Machine-learning estimates for materials that may not exist:

| crystal | space group | system | theory | remark | result |
|---|---|---|---|---|---|
| MgYGaO4 | Cmcm | O vacancy, in the growth that favours it most | ML-r²SCAN with HSE06 band edges | further charges may be stable | energy of defect formation with the Fermi level at the gap centre 1.01 eV |
| ZnO | #186 | magnesium at an interstitial site | an ML model of the study of a defect (r²SCAN, against HSE06's band edges) | further charges may be stable | defect formation energy E<sub>f</sub> (E<sub>F</sub> at midgap, most favorable chemical potentials) 0.65 eV |